{"compound": "HfSi2O6", "space_group": "C2/c", "system": "Br at the O position (Br_O), in the growth that favours it most", "method": "ML-r2SCAN with HSE06 band edges", "remark": "further charges may be stable", "defect formation energy at mid-gap [eV]": 1.39}
{"compound": "ScSiTe3", "space_group": "R-3", "system": "interstitial F", "method": "an ML model of the study of a defect (r2SCAN+rVV10, against HSE06's band edges)", "remark": "further charges may be stable", "ΔEf of the defect at midgap under optimal growth conditions for its formation [eV]": 1.42}
{"compound": "Cu2CdSnSeS3", "space_group": "Cm", "system": "H interstitial (H_i)", "method": "an ML model of the study of a defect (r2SCAN, against HSE06's band edges)", "remark": "further charges may be stable", "ΔEf of the defect at midgap under optimal growth conditions for its formation [eV]": 1.30}
{"compound": "Ca2Ge", "space_group": "Pnma", "system": "Na at the Ca position (Na_Ca), in the growth that favours it most", "method": "ML-r2SCAN with HSE06 band edges", "remark": "further charges may be stable", "defect formation energy at mid-gap [eV]": 0.03}
{"compound": "Sc2SeS2", "space_group": "Immm", "system": "F on S's site, in the growth that favours it most", "method": "ML-r2SCAN with HSE06 band edges", "remark": "further charges may be stable", "defect formation energy at mid-gap [eV]": 0.38}
{"compound": "cuprite Cu2O", "system": "Ag at the O position (Ag_O), in the growth that favours it most", "method": "ML-r2SCAN with HSE06 band edges", "remark": "further charges may be stable", "defect formation energy at mid-gap [eV]": 1.65}
{"compound": "HgBeSe2", "space_group": "Pna21", "system": "Ni at the Hg position (Ni_Hg), in the growth that favours it most", "method": "ML-r2SCAN with HSE06 band edges", "remark": "further charges may be stable", "defect formation energy at mid-gap [eV]": 0.58}
{"compound": "Mg9Si5", "space_group": "R32", "system": "As on Si's site, in the growth that favours it most", "method": "ML-r2SCAN with HSE06 band edges", "remark": "further charges may be stable", "defect formation energy at mid-gap [eV]": 0.51}
{"compound": "FeIn2SiSe6", "space_group": "C2/c", "system": "Fe-on-Si antisite (Fe_Si), in the growth that favours it most", "method": "ML-r2SCAN+rVV10 with HSE06 band edges", "remark": "further charges may be stable", "defect formation energy at mid-gap [eV]": 0.47}
{"compound": "CdCrO4", "space_group": "Cmcm", "system": "vacancy on the O sublattice (V_O), in the growth that favours it most", "method": "ML-r2SCAN with HSE06 band edges", "remark": "further charges may be stable", "defect formation energy at mid-gap [eV]": 1.39}
{"compound": "Al4SiC4", "space_group": "P63mc", "system": "Mg at the Al position (Mg_Al), in the growth that favours it most", "method": "ML-r2SCAN with HSE06 band edges", "remark": "further charges may be stable", "defect formation energy at mid-gap [eV]": 0.53}
{"compound": "MgAl2SiSb4", "space_group": "I-42m", "system": "H interstitial (H_i)", "method": "an ML model of the study of a defect (r2SCAN+rVV10, against HSE06's band edges)", "remark": "further charges may be stable", "ΔEf of the defect at midgap under optimal growth conditions for its formation [eV]": 1.60}
{"compound": "CaYCuTeSe2", "space_group": "Cmcm", "system": "Cr on Cu's site, in the growth that favours it most", "method": "ML-r2SCAN+rVV10 with HSE06 band edges", "remark": "further charges may be stable", "defect formation energy at mid-gap [eV]": 1.35}
{"compound": "Au3SnP7", "space_group": "P21/m", "system": "As on P's site, in the growth that favours it most", "method": "ML-r2SCAN with HSE06 band edges", "remark": "further charges may be stable", "defect formation energy at mid-gap [eV]": 0.08}
{"compound": "BaSrO2", "space_group": "R-3m", "system": "interstitial H", "method": "an ML model of the study of a defect (r2SCAN, against HSE06's band edges)", "remark": "further charges may be stable", "ΔEf of the defect at midgap under optimal growth conditions for its formation [eV]": 0.50}
{"compound": "AgInSi2As4", "space_group": "I-4", "system": "C on As's site", "method": "an ML model of the study of a defect (r2SCAN, against HSE06's band edges)", "remark": "further charges may be stable", "ΔEf of the defect at midgap under optimal growth conditions for its formation [eV]": 2.21}
{"compound": "CaTiO3", "space_group": "Pnma", "system": "Ta at the Ti position (Ta_Ti)", "method": "an ML model of the study of a defect (r2SCAN, against HSE06's band edges)", "remark": "further charges may be stable", "ΔEf of the defect at midgap under optimal growth conditions for its formation [eV]": -1.72}
{"compound": "SnZn7Te8", "space_group": "R3m", "system": "Sb at the Te position (Sb_Te)", "method": "an ML model of the study of a defect (r2SCAN+rVV10, against HSE06's band edges)", "remark": "further charges may be stable", "ΔEf of the defect at midgap under optimal growth conditions for its formation [eV]": 0.14}
{"compound": "Ca3AsCl3", "space_group": "Pm-3m", "system": "C at the As position (C_As), in the growth that favours it most", "method": "ML-r2SCAN+rVV10 with HSE06 band edges", "remark": "further charges may be stable", "defect formation energy at mid-gap [eV]": 1.29}
{"compound": "Ca3SnO", "space_group": "Imma", "system": "O-on-Sn antisite (O_Sn), in the growth that favours it most", "method": "ML-r2SCAN with HSE06 band edges", "remark": "further charges may be stable", "defect formation energy at mid-gap [eV]": 2.82}
{"compound": "BiSnI5", "space_group": "C2/m", "system": "H interstitial (H_i)", "method": "an ML model of the study of a defect (r2SCAN+rVV10, against HSE06's band edges)", "remark": "further charges may be stable", "ΔEf of the defect at midgap under optimal growth conditions for its formation [eV]": 1.73}
{"compound": "ZrRhP", "space_group": "F-43m", "system": "S interstitial (S_i)", "method": "an ML model of the study of a defect (r2SCAN+rVV10, against HSE06's band edges)", "remark": "further charges may be stable", "ΔEf of the defect at midgap under optimal growth conditions for its formation [eV]": 3.32}
{"compound": "BeS", "space_group": "P63mc", "system": "H interstitial (H_i)", "method": "an ML model of the study of a defect (r2SCAN, against HSE06's band edges)", "remark": "further charges may be stable", "ΔEf of the defect at midgap under optimal growth conditions for its formation [eV]": 2.74}
{"compound": "Er3O2F5", "space_group": "Pnma", "system": "H interstitial (H_i)", "method": "an ML model of the study of a defect (r2SCAN+rVV10, against HSE06's band edges)", "remark": "further charges may be stable", "ΔEf of the defect at midgap under optimal growth conditions for its formation [eV]": 1.63}